Estimates for ideal, clean interfaces

ML-estimated r2SCAN+rVV10 predicts that TaNi3(010) grown on ZrB12(111) has a work of separation of 5.49 J/m².
ML-estimated r2SCAN+rVV10 gives Pm-3m TiRu(100) on Fm-3m NaF(100) (remark: this method failed a lab check: work of separation) a work of separation of 1.33 J/m².
ML-estimated r2SCAN+rVV10 gives LaZn5(10-10) grown on MgB2(0001) a work of separation of 4.03 J/m².
ML-estimated r2SCAN+rVV10 predicts that Pd4S(001) grown on GaF3(10-14) (remark: this method failed a lab check: work of separation) has a work of separation of 0.81 J/m².
ML-estimated r2SCAN+rVV10 gives ScAl3(111) grown on Li2PdO2(001) (remark: this method failed a lab check: work of separation) a work of separation of 1.47 J/m².
ML-estimated r2SCAN+rVV10 gives BaMoO3(111) grown on Tc(10-11) a work of separation of 3.85 J/m².
ML-estimated r2SCAN+rVV10 gives Al3Sc(111) on SrMoO3(110) (cubic perovskite structure) (remark: this method has passed no lab check, and failed one on pairs that react) a work of separation of 1.92 J/m².
ML-estimated r2SCAN+rVV10 gives P63/mmc WS2(0001) on P63mc PbI2(0001) [4H polytype] a work of separation of 0.21 J/m².
ML-estimated r2SCAN+rVV10 predicts that Ca(001) on PbWO4(101) (scheelite structure) (remark: this method failed a lab check: a work of adhesion's change between two substrates) has a work of separation of 1.19 J/m².
ML-estimated r2SCAN+rVV10 predicts that Hf5Si3(0001) grown on Nd2O2Se(0001) (remark: this method failed a lab check: work of separation) has a work of separation of 1.94 J/m².
ML-estimated r2SCAN+rVV10 gives monoclinic Ga2O3(100) grown on CuRhO2(01-12) a work of separation of 2.17 J/m².
ML-estimated r2SCAN+rVV10 gives the interface between CuPd(110) and KBr(001) (remark: this method failed a lab check: a work of adhesion's change between two substrates) a work of separation of 0.58 J/m².
ML-estimated r2SCAN+rVV10 predicts that the interface between Pt(001) and LiGaO2(010) (remark: this method failed a lab check: a work of adhesion's change between two substrates) has a work of separation of 1.69 J/m².
ML-estimated r2SCAN+rVV10 predicts that P21/c MoO2(10-1) on R-3m Bi4Se3(0001) has a work of separation of 0.41 J/m².
ML-estimated r2SCAN+rVV10 gives Ti2GaN(0001) grown on ScPt(111) a work of separation of 3.79 J/m².
ML-estimated r2SCAN+rVV10 predicts that CuAl2(110) grown on MoSe2(0001) (remark: this method failed a lab check: work of separation) has a work of separation of 0.52 J/m².